Output of a DFT surrogate for materials that may not exist (not calculations).

Task: estimate the ML-r2SCAN result for a Mo3Ga/InGaP2(001) Schottky contact.
Answer: γ_int 0.85 J/m^2

Q: What does ML-r2SCAN give for PdCoO2 on AlP(001)?
A: The γ_int is -3.47 J/m^2.

Q: What does ML-r2SCAN give for a Fe3Si/SiGe(110) Schottky contact?
A: The γ_int is 2.13 J/m^2.

Task: estimate the ML-r2SCAN result for Y2In on Si(110).
Answer: γ_int -0.32 J/m^2

Task: estimate the ML-r2SCAN result for a ScRh3/Ge(110) Schottky contact.
Answer: γ_int -0.46 J/m^2

Q: What does ML-r2SCAN give for a V2AlC/Si(111) Schottky contact, with Ga segregated at the interface?
A: The γ_int is 0.56 J/m^2.

Task: estimate the ML-r2SCAN result for a GdSi/6H-SiC(000-1) Schottky contact.
Answer: γ_int 1.97 J/m^2

Q: What does ML-r2SCAN give for a Pd3P/Cd2SeTe(110) Schottky contact?
A: The γ_int is 0.66 J/m^2.

Task: estimate the ML-r2SCAN result for a NbNi3/InGaP2(110) Schottky contact.
Answer: γ_int 0.56 J/m^2

Task: estimate the ML-r2SCAN result for a PtGe2/InP(100) Schottky contact.
Answer: γ_int 0.67 J/m^2

Q: What does ML-r2SCAN give for Pt3In on Si(001), with segregated Pd?
A: The γ_int is -1.01 J/m^2.

Q: What does ML-r2SCAN give for a RuGa/Si(111) Schottky contact, with As segregated at the interface?
A: The γ_int is 0.00 J/m^2.

Q: What does ML-r2SCAN give for Hf3Si2 on 4H-SiC(0001)?
A: The γ_int is 1.83 J/m^2.

Q: What does ML-r2SCAN give for a Nb5Sb4/β-Ga2O3(010) Schottky contact?
A: The γ_int is 0.99 J/m^2.

Task: estimate the ML-r2SCAN result for Cr3Si on 6H-SiC(000-1).
Answer: γ_int 2.78 J/m^2

Task: estimate the ML-r2SCAN result for a Ni2In3/InAlAs2(001) Schottky contact.
Answer: γ_int 0.89 J/m^2

Task: estimate the ML-r2SCAN result for a Zr2Si/GaAs(100) Schottky contact.
Answer: γ_int 0.13 J/m^2

Q: What does ML-r2SCAN give for a NbNi3/diamond(110) Schottky contact?
A: The γ_int is 3.83 J/m^2.

Task: estimate the ML-r2SCAN result for Pt2Ga3 on Ga2AsP(110).
Answer: γ_int 0.89 J/m^2

Task: estimate the ML-r2SCAN result for a ZrGe/α-Ga2O3(11-20) Schottky contact.
Answer: γ_int -3.53 J/m^2

Q: What does ML-r2SCAN give for a MoSi2/InAlP2(001) Schottky contact?
A: The γ_int is 1.81 J/m^2.

Q: What does ML-r2SCAN give for a Ti3Pt/AlGaN2(0001) Schottky contact?
A: The γ_int is -0.96 J/m^2.

Q: What does ML-r2SCAN give for Ti5Sn3 on H-terminated diamond(111)?
A: The γ_int is 0.23 J/m^2.

Task: estimate the ML-r2SCAN result for a VZn3/AlP(001) Schottky contact.
Answer: γ_int 0.96 J/m^2

Q: What does ML-r2SCAN give for Ho on ZnO(10-10)?
A: The γ_int is -7.10 J/m^2.

Q: What does ML-r2SCAN give for a Eu/3C-SiC(100) Schottky contact?
A: The γ_int is 0.99 J/m^2.

Task: estimate the ML-r2SCAN result for a ScAl3/InGaAs2(001) Schottky contact.
Answer: γ_int 0.33 J/m^2

Q: What does ML-r2SCAN give for a Pd/4H-SiC(000-1) Schottky contact?
A: The γ_int is -0.72 J/m^2.

Task: estimate the ML-r2SCAN result for an YAu/SiGe(100) Schottky contact.
Answer: γ_int 0.03 J/m^2

Task: estimate the ML-r2SCAN result for a TiNi2Ga/Ga2AsSb(110) Schottky contact.
Answer: γ_int 0.74 J/m^2

Q: What does ML-r2SCAN give for an Au5Sn/InGaAs2(110) Schottky contact?
A: The γ_int is 0.29 J/m^2.

Q: What does ML-r2SCAN give for a SrSi/AlGaAs2(001) Schottky contact?
A: The γ_int is -0.58 J/m^2.